formula & space group & case & theory & remark & result \\
\hline
Fe3O2(CeO4)2 & P21/c & - & ML-HSE & - & predicted VBM–CBM gap 1.07 eV \\
RbUOCl4 & C2/m & at 300 K & ML-r2SCAN+U & - & phonon thermal conductivity of the isotopically pure crystal 0.81 W/mK \\
monoclinic CaRh(LaO$_4$)$_2$ & C2/m & - & ML-r²SCAN & - & ΔE$_f$ -2.34 eV/atom \\
a-Si$_{13.1}$Zn$_{11.7}$Nb$_{7.4}$P$_{3.2}$O$_{64.5}$ & - & - & ML-r²SCAN & a learned potential made the glass & static relative permittivity ε$_r$ 8.8 \\